## Ca16Al24O48Se3Cl (space group F-43m)
ML-r2SCAN meta-GGA results
cohesive energy per atom: 6.12 eV per atom

## Tl3AsSe6 (space group Fdd2)
ML-r²SCAN+rVV10 results
cohesive energy per atom: 2.91 eV per atom

## Ca6Fe2Cu3Ni5H22 (space group C2)
ML-r2SCAN meta-GGA results
cohesive energy per atom: 3.21 eV per atom

## Ba6LaPrIr4O18 (space group Cm)
ML-r2SCAN meta-GGA results
cohesive energy per atom: 5.64 eV per atom

## Ag8In4Sb (space group P-3c1)
ML-r2SCAN meta-GGA results
cohesive energy per atom: 2.69 eV per atom

## Y2Mg (space group I4/mmm)
ML-r2SCAN meta-GGA results
cohesive energy per atom: 3.32 eV per atom

## Ti5Cu14Ge11 (space group Pm)
ML-r2SCAN meta-GGA results
cohesive energy per atom: 4.19 eV per atom

## In35Co9Pd6 (space group Im-3m)
ML-r2SCAN meta-GGA results
cohesive energy per atom: 3.15 eV per atom

## ZrS (space group P63/mmc)
ML-r²SCAN+rVV10 results
cohesive energy per atom: 6.29 eV per atom

## TiVN (space group Cmcm)
ML-r2SCAN meta-GGA results
cohesive energy per atom: 6.04 eV per atom

## NiBe16Si16As32 (space group P2)
ML-r2SCAN meta-GGA results
cohesive energy per atom: 3.79 eV per atom

## In7Sb2 (space group P21/m)
ML-r2SCAN meta-GGA results
cohesive energy per atom: 2.49 eV per atom

## Ta6In2P (space group P4/mmm)
ML-r2SCAN meta-GGA results
cohesive energy per atom: 6.41 eV per atom

## TiAl5Fe2Rh2 (space group P4/mmm)
ML-r2SCAN meta-GGA results
cohesive energy per atom: 4.83 eV per atom

## BiCo4Ge6 (space group I-42m)
ML-r2SCAN meta-GGA results
cohesive energy per atom: 3.98 eV per atom

## Zr2TiBe3N3 (space group P3)
ML-r2SCAN meta-GGA results
cohesive energy per atom: 5.94 eV per atom

## MgIn12O19 (space group P63mc)
ML-r2SCAN meta-GGA results
cohesive energy per atom: 4.52 eV per atom

## BaSr2SnS4 (space group Pbca)
ML-r²SCAN+rVV10 results
cohesive energy per atom: 4.69 eV per atom

## BeGa2Te2 (space group P3m1)
ML-r²SCAN+rVV10 results
cohesive energy per atom: 3.23 eV per atom

## Sr2Sc2S5 (space group Pmma)
ML-r2SCAN meta-GGA results
cohesive energy per atom: 5.19 eV per atom

## Sr2Y2Zn3Pd12Pt (space group P4/mmm)
ML-r2SCAN meta-GGA results
cohesive energy per atom: 4.21 eV per atom

## Cu3Au2Ga2 (space group C2/m)
ML-r2SCAN meta-GGA results
cohesive energy per atom: 3.53 eV per atom

## HfTa9NbCrC10 (space group I-4m2)
ML-r2SCAN meta-GGA results
cohesive energy per atom: 7.95 eV per atom

## C4H8Br2GeO2 (space group C2/c)
ML-r²SCAN+rVV10 results
cohesive energy per atom: 4.10 eV per atom

## Al2CrO6 (space group P-31m)
ML-r2SCAN meta-GGA results
cohesive energy per atom: 5.59 eV per atom

## Pd3Co2Rh3 (space group Immm)
ML-r2SCAN meta-GGA results
cohesive energy per atom: 4.70 eV per atom

## SnTi2N4 (space group Fd-3m)
ML-r2SCAN meta-GGA results
cohesive energy per atom: 5.53 eV per atom

## Ba2Co2Sn2C (space group C2/m)
ML-r2SCAN meta-GGA results
cohesive energy per atom: 4.23 eV per atom

## Hf2Ru2Si3 (space group Cmcm)
ML-r2SCAN meta-GGA results
cohesive energy per atom: 6.40 eV per atom

## C6H3BrN2O5 (space group P21)
ML-r²SCAN+rVV10 results
cohesive energy per atom: 4.81 eV per atom

## BaSc2AlIr (space group P4/mmm)
ML-r2SCAN meta-GGA results
cohesive energy per atom: 4.68 eV per atom

## MnRh2FeS8 (space group P2/m)
ML-r2SCAN meta-GGA results
cohesive energy per atom: 4.08 eV per atom